At the ML-r2SCAN+rVV10 level, amorphous Si40Al36B24 oxide (remark: a learned potential made the glass) shows a formation energy of -2.91 eV/atom. At the ML-r2SCAN+rVV10 level, TiO2-SiO2 glass (34 mol% SiO2, balance TiO2) (remark: a learned potential made the glass) shows a formation energy of -3.16 eV/atom. According to ML-r2SCAN+rVV10, Si0.66W0.25Ba0.09O1.13N0.69 glass (remark: a learned potential made the glass) has a formation energy of -2.07 eV/atom. At the ML-r2SCAN+rVV10 level, Sb64Te25Si11 glass (remark: a learned potential made the glass) shows a formation energy of 0.10 eV/atom.